Estimated by a model fitted to DFT

* Ga4GeO8(001) covered by Ti3AlC(100): ML-predicted r2SCAN+rVV10 (remark: this method failed a lab check: work of separation) work of interfacial separation 2.6 J/m²